{"formula": "AgMg(110) on C49-type HfSi2(101)", "xc": "ML-r2SCAN+rVV10", "remark": "this method failed a lab check", "work of separation [J/m²]": 2.0}
{"formula": "Pt(111) on ζ-Fe2N-type Mo2C(110)", "xc": "ML-r2SCAN+rVV10", "remark": "this method failed a lab check", "work of separation [J/m²]": 4.5}